BaCoGe₃(103) surface (#107); ML-DFT-r2SCAN; E_ads(S) from r2SCAN -1.8 eV